Formula  Theory  Remark  Hole barrier from the first layer into the second [eV]
junction between MgTe0.6875S0.3125 and GaSb, strained to Al0.6875Ga0.3125Sb (110)  ML-HSE06 + SOC  this method failed a lab check  -1.69
junction between InP and In0.1875Al0.8125As0.625Sb0.375, strained to InAs0.6875P0.3125 (001)  ML-HSE06 + SOC  this method failed a lab check  -0.35